Estimates for ideal, clean interfaces

- PtIn2 (110) (Fm-3m)/W2C (111) (Pbcn) interface: ML-estimated r2SCAN+rVV10 work of separation 2.87 J/m²
- ZrRh3 (100) (Pm-3m)/Li (110) (Im-3m) interface: ML-estimated r2SCAN+rVV10 work of separation 3.04 J/m²
- R-3m RbDyO2(0001) on Fddd Ag2SO4(001): ML-estimated r2SCAN+rVV10 work of separation 0.46 J/m²
- Pt3Sn(111) on TiSi2(010) (C54 structure): ML-estimated r2SCAN+rVV10 (remark: this method has passed no lab check, and failed one on pairs that react) work of separation 3.57 J/m²